# Estimates from a network trained on simulations for known or invented materials (not calculations)

SrLaIn4 [F-43m], (110) surface | ML-DFT (r2SCAN) | work function φ: 3.68 eV
La3Na4Sb4 [Immm], (001) surface plane | ML-DFT (r2SCAN) | work function φ: 2.29 eV
LiCo6Ge5Te18 [Ia-3d], (110) surface plane | ML-r2SCAN+rVV10 | work function φ: 4.89 eV
CuW2Ni4 [I41/amd], (001) surface plane | ML-DFT (r2SCAN) | work function φ: 4.77 eV